These calculated values have been blurred a little, so none is exact.

Result for the Si(111) [Fd-3m]/Li3P(0001) [P63/mmc] heterointerface, approximate r²SCAN+rVV10 with HSE06 band edges level, valence-band edge of the film above that of the substrate: about 0.24 eV.
This section concerns cobalt diffusing interstitially in bixbyite Sc2O3 (triply positive) (remark: r2SCAN's barrier changed by -0.30 eV from the smaller supercell to the larger, so it may not be converged in the cell's size; At the highest saddle the closed shell isn't the lowest electronic state; If the spin changes on the way, to 2 unpaired electrons, the barrier in r2SCAN in the smaller cell could be as low as 2.16 eV; If the spin changes on the way, to 4 unpaired electrons, the barrier in r2SCAN could be as low as 2.07 eV; If the spin changes on the way, to 4 unpaired electrons, the barrier in HSE06 could be as low as 1.94 eV), whose three-dimensional migration energy in approximate r²SCAN is 2.96 eV.
Our approximate HSE estimate of the metastable (+/2+) double donor level below the conduction band for Ga on P's site in zinc-blende InP (F-43m) (remark: Ga_P(+1) can rearrange into a lower defect) is 1.29 eV.
The three-dimensional migration energy for gold diffusing interstitially in garnet Y3Al5O12 (singly positive), according to approximate r²SCAN, is 1.14 eV.
In this work, the metastable (0/+) donor level below the conduction band for Ge on Al's site in α-Al2O3 (R-3c) at the approximate HSE level is 2.1 eV.
The approximate HSE data give the migration energy for two-dimensional diffusion in the (0 0 1) plane for zirconium diffusing interstitially in wurtzite ZnO (net charge +4) (remark: In r2SCAN another form that isn't compact lies up to 0.4 eV below the one that the barrier counts from) as 1.39 eV.
With approximate r²SCAN, the binding energy Eb for Hf(Ge)[0] + Si(Ge)[0] -> (Hf(Ge)-Si(Ge))[0] (isolated defects minus complex) for a substitutional hafnium impurity at the germanium site complexed with a substitutional silicon impurity at the germanium site in hexagonal GeO2 is about 0.0 eV.
When the W(Mn) alloy at 400 K is treated with approximate r²SCAN, the segregation energy at the most favourable site is -1.0 eV.
For Al on Ga's site next to C on N's site in wurtzite GaN (P63mc), the lowest energy found relative to the nearest-neighbour configuration for defects 3.73 Å apart in charge state -1 at the approximate r²SCAN level of theory is -0.22 eV.
